Machine-learning estimates, not calculations

We ran ML-r2SCAN+rVV10 on Pnma Ir2Si(010)/R-3m B6As(10-11) (remark: this method failed a lab check: work of separation) and found that its work of separation is 3.7 J/m².
We ran ML-r2SCAN+rVV10 on Pm-3n W(111)/Fm-3m PbS(111) (remark: this method failed a lab check: work of separation) and found that its work of separation is 2.7 J/m².
We ran ML-r2SCAN+rVV10 on Fm-3m Cu(111)/P4mm PbTiO3(210) (remark: this method failed a lab check: work of separation) and found that its work of separation is 1.2 J/m².
We ran ML-r2SCAN+rVV10 on Ti(0001) on Si3N4(0001) (β-silicon nitride structure) (remark: this method failed its lab check) and found that its work of separation is 4.5 J/m².
We ran ML-r2SCAN+rVV10 on Pm-3m LaPd3(100)/P-6m2 WN(10-10) and found that its work of separation is 2.3 J/m².
We ran ML-r2SCAN+rVV10 on P6222 TaGe2(10-10)/Fm-3m Co(110) and found that its work of separation is 4.1 J/m².
We ran ML-r2SCAN+rVV10 on P-62m Pt2Ge(10-11)/Pm-3m Sc3InN(110) and found that its work of separation is 3.8 J/m².
We ran ML-r2SCAN+rVV10 on P-6m2 NbN(10-11)/P-3m1 AgScSe2(10-10) (remark: this method failed a lab check: work of separation) and found that its work of separation is 2.2 J/m².
We ran ML-r2SCAN+rVV10 on Fd-3m LaMg2(111)/I4/mcm Hf2Si(101) and found that its work of separation is 2.3 J/m².
When Im-3m V(100)/Fm-3m ThN(100) is calculated with ML-r2SCAN+rVV10, the work of separation is 2.6 J/m².
When Pm-3m LaPb3(100)/Immm Ti3B4(001) is calculated with ML-r2SCAN+rVV10, the work of separation is 2.1 J/m².
When P63/mmc Os(10-10) on Pnnm In4Se3(010) is calculated with ML-r2SCAN+rVV10 (remark: this method failed a lab check: work of separation), the work of separation is 1.6 J/m².
We ran ML-r2SCAN+rVV10 on Fm-3m Ag(110) on Pm-3m BaNbO3(100) and found that its work of separation is 1.3 J/m².
We ran ML-r2SCAN+rVV10 on I4/mcm Mo5Ge3(100)/P63mc GaN(10-10) (remark: this method failed a lab check: work of separation) and found that its work of separation is 1.7 J/m².
We ran ML-r2SCAN+rVV10 on Fddd RuGa2(010) on F-43m BAs(110) and found that its work of separation is 1.8 J/m².
When Imma Zn2SnO4(101) [spinel (111)] on Pnma BaCO3(001) is calculated with ML-r2SCAN+rVV10, the work of separation is 1.4 J/m².